Surrogate-model predictions

At the ML-DFT-HSE06 level, Br on O's site next to Cl on O's site in α-Al2O3 (space group R-3c) shows an E<sub>b</sub> (Fermi energy at mid-gap, positive means attraction) of 0.07 eV. At the estimated DFT-HSE06 level, the Vac<sub>Hf</sub>-Be<sub>Hf</sub> associate in monoclinic hafnium dioxide shows an E<sub>b</sub> (Fermi level at the host's own trapped hole's level, positive means attraction) of 0.24 eV. According to ML-estimated DFT-HSE06, F on C's site next to F on C's site in 4H-SiC (space group P63mc) has an E<sub>b</sub> (F<sub>C</sub> (q = 0) + F<sub>C</sub> (q = 0) -> (F<sub>C</sub>–F<sub>C</sub>) (q = 0), positive means attraction) of 2.36 eV. According to ML-predicted DFT-HSE06, interstitial Li next to interstitial vanadium (V, which isn't a vacancy) in diamond-cubic Ge (space group Fd-3m) has an E<sub>b</sub> (Li<sub>i</sub> (q = +1) + vanadium<sub>i</sub> (q = 0) + e⁻ -> (Li<sub>i</sub>–vanadium<sub>i</sub>) (q = 0), positive means attraction) of 0.51 eV.